Estimated by a model fitted to DFT

zinc blende Si0.5Ge0.5, complex formed by substitutional Mg on the Si site and substitutional Sn on the Ge site (Mg_Si–Sn_Ge), modeled as an ordered alloy by ML-estimated hybrid DFT (HSE06) (remark: shallow levels aren't counted) => (-/0) charge transition level above the VBM 0.27 eV
α-quartz SiO2, complex formed by substitutional Zn on the Si site and Li in an interstitial position (Zn_Si–Li_i) by estimated hybrid DFT (HSE06) => E_bind for (Zn_Si-Li_i)× from Zn_Si′ + Li_i• (positive means attraction) 1.72 eV
4H-SiC, complex formed by substitutional Be on the Si site and substitutional Cd on the C site (Be_Si–Cd_C) by ML-estimated hybrid DFT (HSE06) => E_bind for neutral pair from neutral constituents (positive means attraction) 3.64 eV
HfSiO4 [I41/amd], complex formed by substitutional Ge on the Hf site and substitutional Zn on the Si site (Ge_Hf–Zn_Si) by estimated hybrid DFT (HSE06) (remark: shallow levels aren't counted) => (2-/-) charge transition level above the VBM 1.8 eV
2H-WSe2 [P63/mmc], Mo on W's site next to Sn on W's site by surrogate hybrid DFT (HSE06) => E_bind for (Mo_W-Sn_W)× from Mo_W× + Sn_W× (positive means attraction) -0.17 eV
wurtzite ZnO [P63mc], complex formed by substitutional Al on the Zn site and substitutional Ba on the Zn site (Al_Zn–Ba_Zn) by estimated hybrid DFT (HSE06) => E_bind for (Al_Zn-Ba_Zn)• from Al_Zn• + Ba_Zn× (positive means attraction) 0.14 eV
hexagonal BN, complex formed by substitutional Mg on the B site and substitutional Zr on the B site (Mg_B–Zr_B) by ML-estimated hybrid DFT (HSE06) => E_bind for n-type limit, EF = Ec (positive means attraction) 0.24 eV
tungstenite (WS2) [P63/mmc], complex formed by substitutional Sc on the W site and Cr in an interstitial position (Sc_W–Cr_i) by ML-hybrid DFT (HSE06) (remark: shallow levels aren't counted) => (-/0) charge transition level above the VBM 1.42 eV
w-AlN, complex formed by a N self-interstitial and Na in an interstitial position (N_i–Na_i) by estimated hybrid DFT (HSE06) (remark: shallow levels aren't counted) => (+/2+) charge transition level above the VBM 1.29 eV
rhombohedral LaAlO3 [R-3c], complex formed by substitutional Be on the La site and Li in an interstitial position (Be_La–Li_i) by ML-predicted hybrid DFT (HSE06) (remark: shallow levels aren't counted) => (2+/3+) charge transition level above the VBM 0.1 eV
diamond (C), substitutional manganese next to a carbon self-interstitial by ML-predicted hybrid DFT (HSE06) => E_bind for neutral pair from neutral constituents (positive means attraction) 4.41 eV
ordered Hf0.5Zr0.5O2 [Pc], complex formed by substitutional Be on the Hf site and H in an interstitial position (Be_Hf–H_i), modeled as an ordered alloy by surrogate hybrid DFT (HSE06) => E_bind for n-type limit, EF = Ec (positive means attraction) 0.16 eV